Surrogate-model predictions

formula & symmetry & case & theory & long-range migration barrier [eV] \\
\hline
GeO2 & P42/mnm & interstitial Sb atom with charge +1, rutile & ML-estimated HSE06 & 0.97 \\